According to ML-r2SCAN+U, GeSbP2Ir2O12 (Imma) (remark: without LO-TO splitting) has a highest zone-center phonon of 1076 cm-1.
According to ML-HSE, Gd2In2Si2TeO9 (P-1) (remark: without LO-TO splitting) has a highest zone-center phonon of 1012 cm-1.
According to ML-r²SCAN, Be5(BO3)3F (Pnma) (remark: without LO-TO splitting) has a highest zone-center phonon of 1399 cm-1.
At the ML-r2SCAN+rVV10 level, Ra2MgHfSe5 (Cmc21) (remark: without LO-TO splitting) shows a highest zone-center phonon of 334 cm-1.
At the ML-r2SCAN+rVV10 level, Na4V2O7 (C2/m) (remark: without LO-TO splitting) shows a highest zone-center phonon of 953 cm-1.
At the ML-r2SCAN+U level, C14H18N2Ni2O14 (P-1) (remark: without LO-TO splitting) shows a highest zone-center phonon of 3533 cm-1.
At the ML-r²SCAN level, Mg2ZrBe2SiGe2N8 (P1) (remark: without LO-TO splitting) shows a highest zone-center phonon of 874 cm-1.
At the ML-r²SCAN level, Cu6In (R-3) (remark: without LO-TO splitting) shows a highest zone-center phonon of 233 cm-1.
According to ML-r²SCAN, BaSiP3 (P21/c) (remark: without LO-TO splitting) has a highest zone-center phonon of 536 cm-1.
At the ML-r²SCAN level, HfSnO4 (I41/amd) (remark: without LO-TO splitting) shows a highest zone-center phonon of 791 cm-1.
According to ML-r2SCAN+rVV10, HgCd2Se2S (Cmc21) (remark: without LO-TO splitting) has a highest zone-center phonon of 276 cm-1.
According to ML-r2SCAN+rVV10, AsF5 (P212121) (remark: without LO-TO splitting) has a highest zone-center phonon of 829 cm-1.
According to ML-r²SCAN, Cs2ReN3 (Cc) (remark: without LO-TO splitting) has a highest zone-center phonon of 1077 cm-1.
At the ML-r2SCAN+rVV10 level, CaYAgS3 (P21/m) (remark: without LO-TO splitting) shows a highest zone-center phonon of 304 cm-1.
According to ML-r²SCAN, SrGa3Al9O19 (P63/mmc) (remark: without LO-TO splitting) has a highest zone-center phonon of 916 cm-1.
At the ML-r²SCAN level, Ba3NdTaCr2GeO13 (P21/c) (remark: without LO-TO splitting) shows a highest zone-center phonon of 819 cm-1.
At the ML-r²SCAN level, Ca2Dy2Ho2TiSO12 (P-1) (remark: without LO-TO splitting) shows a highest zone-center phonon of 836 cm-1.
At the ML-r²SCAN level, Zr3Mn3AgIr (R-3) (remark: without LO-TO splitting) shows a highest zone-center phonon of 277 cm-1.
According to ML-r²SCAN, TiV3Ru4 (Immm) (remark: without LO-TO splitting) has a highest zone-center phonon of 285 cm-1.
According to ML-r²SCAN, Ba2RhTeO6 (R-3m) (remark: without LO-TO splitting) has a highest zone-center phonon of 702 cm-1.
At the ML-r²SCAN level, NiCuSb2 (P-3m1) (remark: without LO-TO splitting) shows a highest zone-center phonon of 227 cm-1.
At the ML-r2SCAN+rVV10 level, CsYZnTe3 (Cmcm) (remark: without LO-TO splitting) shows a highest zone-center phonon of 198 cm-1.
At the ML-r²SCAN level, LiBaBiS3 (Pnma) (remark: without LO-TO splitting) shows a highest zone-center phonon of 374 cm-1.
At the ML-r2SCANh level, BaLaGaTiO6 (F-43m) (remark: without LO-TO splitting) shows a highest zone-center phonon of 779 cm-1.
At the ML-r²SCAN level, LiScTe2 (R-3m) (remark: without LO-TO splitting) shows a highest zone-center phonon of 273 cm-1.
At the ML-r²SCAN level, BaAl2SiS6 (P1) (remark: without LO-TO splitting) shows a highest zone-center phonon of 559 cm-1.
According to ML-r²SCAN, YTaCoB2C (Pnma) (remark: without LO-TO splitting) has a highest zone-center phonon of 1036 cm-1.
According to ML-r2SCAN+rVV10, CaAg2GeSe4 (I222) (remark: without LO-TO splitting) has a highest zone-center phonon of 283 cm-1.
At the ML-r²SCAN level, NaZnPO4 (P21/c) (remark: without LO-TO splitting) shows a highest zone-center phonon of 1155 cm-1.
According to ML-r²SCAN, InRhF6 (R-3) (remark: without LO-TO splitting) has a highest zone-center phonon of 599 cm-1.
According to ML-r2SCAN+D4, Cs2Cl3 (C2/m) (remark: without LO-TO splitting) has a highest zone-center phonon of 237 cm-1.
At the ML-r2SCAN+rVV10 level, Sc2S3 (C2/m) (remark: without LO-TO splitting) shows a highest zone-center phonon of 369 cm-1.